formula  space group  system  method  remark  result
cubic Ti2TcSb  Fm-3m  (110) surface  ML-RPBE  -  RPBE ΔE_ads(*N) -1.79 eV
AlxGa1−xN (x = 0.9375)/In0.125Al0.4375Ga0.4375N interface, (0001) orientation, at the in-plane lattice constant of ZnO  -  -  ML-HSE06 + SOC  this method failed a lab check  valence band offset (Al0.9375Ga0.0625N relative to In0.125Al0.4375Ga0.4375N) -0.25 eV
orthorhombic Zr6PdRu  Fmm2  -  ML-r²SCAN  -  bulk modulus 117 GPa
InxGa1−xAs (x = 0.5625)/InxGa1−xP (x = 0.375) interface, (001) orientation, at the in-plane lattice constant of InP  -  -  ML-HSE06 + SOC  this method failed a lab check  conduction band offset (In0.375Ga0.625P relative to In0.5625Ga0.4375As) 0.53 eV
VRh on AlGaAs2(001)  -  -  ML-r²SCAN  -  energy per unit interface area 0.50 J m⁻²
GaSiIr  P-421m  -  ML-r²SCAN  -  bulk resistivity at room temperature 40.1 μΩ-cm
orthorhombic LaMn2Ba3  Cmcm  (130) surface  an ML model of the study of adsorption in HSE06+D4 (starting from r2SCAN+rVV10's structures)  -  CO adsorption energy (HSE06+D4) -2.13 eV
Ti0.52Sr0.48O1.52 glass  -  -  ML-r²SCAN  a learned potential made the glass  zero-frequency dielectric constant 16.5